Estimated by a model fitted to DFT

Within ML-estimated r²SCAN+rVV10, cubic InP(100) on top of hexagonal SrCuAs(10-10) is found to have an interface separation energy of 1.35 J/m^2.

Within ML-estimated r²SCAN+rVV10, Pm-3m RbCaF3(100) on Fm-3m CaS(100) is found to have an interface separation energy of 0.64 J/m^2.

hexagonal Ti(0001) on top of tetragonal LiOH(001) was studied in ML-estimated r²SCAN+rVV10 (remark: this method failed a lab check: work of separation), where its interface separation energy equals 0.83 J/m^2.

tetragonal MnPt(110) on top of hexagonal NbSi<sub>2</sub>(0001) was studied in ML-estimated r²SCAN+rVV10, where its interface separation energy equals 3.72 J/m^2.

cubic HfC(100) on top of hexagonal Ni<sub>3</sub>N(0001) was studied in ML-estimated r²SCAN+rVV10, where its interface separation energy equals 3.47 J/m^2.

rhombohedral As(0001) on top of hexagonal GaN(0001)B was studied in ML-estimated r²SCAN+rVV10 (remark: this method failed a lab check: work of separation), where its interface separation energy equals 0.84 J/m^2.

cubic Nb<sub>3</sub>Ge(100) on top of orthorhombic CsCuO(100) was studied in ML-estimated r²SCAN+rVV10 (remark: this method failed a lab check: work of separation), where its interface separation energy equals 1.46 J/m^2.

Within ML-estimated r²SCAN+rVV10, P63/mmc Zr(10-10) on Fd-3m LaMg2(111) is found to have an interface separation energy of 2.46 J/m^2.

TiN(001) deposited on K-terminated cubic perovskite-type KMgF<sub>3</sub>(001) was studied in ML-estimated r²SCAN+rVV10 (remark: this method failed a lab check: a work of adhesion's change between two substrates), where its work of interfacial separation per unit area equals 0.35 J/m^2.

Within ML-estimated r²SCAN+rVV10, La(111) deposited on B-terminated rhombohedral MoB2-type MoB<sub>2</sub>(0001) (remark: this method has passed no lab check, and failed one on pairs that react) is found to have a work of interfacial separation per unit area of 3.9 J/m^2.

Within ML-estimated r²SCAN+rVV10, orthorhombic AlO<sub>2</sub>H(100) on top of hexagonal MoSe<sub>2</sub>(0001) is found to have an interface separation energy of 0.25 J/m^2.

Within ML-estimated r²SCAN+rVV10, Pm-3m VTc(110) on Cmc21 WP2(010) is found to have an interface separation energy of 3.22 J/m^2.